| Compound | Symmetry | Case | Functional | Remark | Result |
|---|---|---|---|---|---|
| Sr8CoFe6TaO24 | P4/mmm | neutral O vacancy, O-rich | ML-r2SCAN | - | E_form 0.65 eV |
| glassy (SiO₂)₀.₇₁₈(La₂O₃)₀.₂₃₇(Nb₂O₅)₀.₀₄₅ | - | - | an ML model of a learned potential | - | mass density ρ_m 4.10 g/cm³ |
| Cu(001) on In2O3(110) (bixbyite structure) | - | - | ML-r²SCAN+rVV10 with HSE06 band edges | - | Schottky barrier to the conduction band -0.06 eV |
| BaYVGa | F-43m | - | ML-r2SCAN | - | ΔH_f -0.10 eV per atom |
| Hf | P6/mmm | dilute V solute | ML-r2SCAN | - | impurity solution energy relative to its pure element 0.60 eV |
| Mo₂Hf₂N | No. 129 | (0 0 1) slab | ML-r2SCAN | - | E_ads of H₂O (r2SCAN) -0.70 eV |
| Cd₃MgS₄ | No. 12 | hydrogen interstitial defect | ML-DD-RSH-CAM | further charges may be stable | (1+/0) defect level above the top of the valence band 2.56 eV |
| TiSiTe | No. 129 | - | ML-PBEsol + SOC | - | electron-phonon resistivity at 300 K 23.6 micro-ohm cm |